Estimated by a model fitted to DFT

At the ML-estimated DFT-HSE06 level, the phosphorus–boron complex (P_{O}–B_{Zr}) in m-ZrO2 (remark: shallow levels aren't counted) shows a (2+/2−) thermodynamic transition level above the valence band edge of 3.12 eV. At the ML-DFT-HSE06 level, Br on O's site next to S on O's site in HfO2 [Pca21] (remark: shallow levels aren't counted) shows a (+/−) thermodynamic transition level above the valence band edge of 5.17 eV. According to estimated DFT-HSE06, the sodium–tellurium complex (Na_{i}–Te_{Ge}) in Ge (remark: shallow levels aren't counted) has a (3+/+) thermodynamic transition level above the valence band edge of 0.41 eV. According to surrogate DFT-HSE06, Ga on B's site next to Y on B's site in h-BN [P63/mmc] (remark: shallow levels aren't counted) has a (+/0) thermodynamic transition level above the valence band edge of 1.28 eV. According to ML-DFT-HSE06, the vacancy–hafnium complex (V_{N}–Hf_{Ga}) in GaN (remark: shallow levels aren't counted) has a (+/0) thermodynamic transition level above the valence band edge of 2.41 eV. At the ML-estimated DFT-HSE06 level, Fe on Ce's site next to interstitial Cr in ceria (CeO2) [Fm-3m] (remark: shallow levels aren't counted) shows a (3+/2+) thermodynamic transition level above the valence band edge of 1.37 eV. At the ML-predicted DFT-HSE06 level, the tin–hafnium complex (Sn_{C}–Hf_{C}) in diamond (C) (remark: shallow levels aren't counted) shows a (2+/+) thermodynamic transition level above the valence band edge of 0.4 eV. At the surrogate DFT-HSE06 level, the germanium–carbon complex (Ge_{Mo}–C_{S}) in 2H-MoS2 [P63/mmc] (remark: shallow levels aren't counted) shows a (−/2−) thermodynamic transition level above the valence band edge of 0.92 eV. At the ML-DFT-HSE06 level, the potassium–potassium complex (K_{i}–K_{i}) in zircon-type HfSiO4 (remark: shallow levels aren't counted) shows a (0/2−) thermodynamic transition level above the valence band edge of 6.43 eV. According to estimated DFT-HSE06, the zirconium–aluminum complex (Zr_{C}–Al_{Si}) in 3C-SiC [F-43m] (remark: shallow levels aren't counted) has a (3+/2+) thermodynamic transition level above the valence band edge of 0.09 eV. At the estimated DFT-HSE06 level, vanadium in an interstitial position next to a substitutional phosphorus impurity at the zirconium site in ZrSiO4 [I41/amd] (remark: shallow levels aren't counted) shows a (−/2−) thermodynamic transition level above the valence band edge of 5.24 eV. According to estimated DFT-HSE06, the carbon–chlorine complex (C_{i}–Cl_{N}) in AlN (remark: shallow levels aren't counted) has a (6+/4+) thermodynamic transition level above the valence band edge of 0.16 eV. According to ML-estimated DFT-HSE06, Fe on In's site next to Re on In's site in bixbyite In2O3 [Ia-3] (remark: shallow levels aren't counted) has a (2+/+) thermodynamic transition level above the valence band edge of 2.24 eV. At the estimated DFT-HSE06 level, the copper–carbon complex (Cu_{Ga}–C_{O}) in beta-Ga2O3 [C2/m] (remark: shallow levels aren't counted) shows a (4+/3+) thermodynamic transition level above the valence band edge of 1.83 eV. According to ML-DFT-HSE06, the nickel–nitrogen complex (Ni_{Zn}–N_{O}) in ZnO (remark: shallow levels aren't counted) has a (3+/+) thermodynamic transition level above the valence band edge of 0.56 eV. At the estimated DFT-HSE06 level, the hydrogen–barium complex (H_{i}–Ba_{Si}) in quartz (SiO2) [P3221] (remark: shallow levels aren't counted) shows a (+/0) thermodynamic transition level above the valence band edge of 1.67 eV. At the ML-DFT-HSE06 level, the yttrium–lithium complex (Y_{Ga}–Li_{In}) in InGaZnO4 [P2/m] (ordered alloy) (remark: shallow levels aren't counted) shows a (+/0) thermodynamic transition level above the valence band edge of 0.49 eV. According to ML-estimated DFT-HSE06, the scandium–carbon complex (Sc_{W}–C_{W}) in 2H-WSe2 (remark: shallow levels aren't counted) has a (−/2−) thermodynamic transition level above the valence band edge of 0.75 eV. At the ML-DFT-HSE06 level, the vacancy–carbon complex (V_{Sb}–C_{Sb}) in GaSb (remark: shallow levels aren't counted) shows a (0/2−) thermodynamic transition level above the valence band edge of 0.6 eV. According to surrogate DFT-HSE06, the beryllium–boron complex (Be_{i}–B_{Ge}) in zinc blende Si0.5Ge0.5 (ordered alloy) (remark: shallow levels aren't counted) has a (+/−) thermodynamic transition level above the valence band edge of 0.65 eV. At the surrogate DFT-HSE06 level, interstitial H next to interstitial Hf in HfZrO4 [Pc] (an ordered alloy) (remark: shallow levels aren't counted) shows a (−/2−) thermodynamic transition level above the valence band edge of 5.17 eV. According to ML-DFT-HSE06, the copper–vacancy complex (Cu_{i}–V_{In}) in InP (remark: shallow levels aren't counted) has a (−/2−) thermodynamic transition level above the valence band edge of 0.62 eV. At the surrogate DFT-HSE06 level, the niobium–gallium complex (Nb_{La}–Ga_{La}) in hexagonal La2O3 (remark: shallow levels aren't counted) shows a (3+/2+) thermodynamic transition level above the valence band edge of 0.26 eV. According to ML-predicted DFT-HSE06, the phosphorus–nitrogen complex (P_{O}–N_{O}) in rutile GeO2 [P42/mnm] (remark: shallow levels aren't counted) has a (4+/2+) thermodynamic transition level above the valence band edge of 1.34 eV.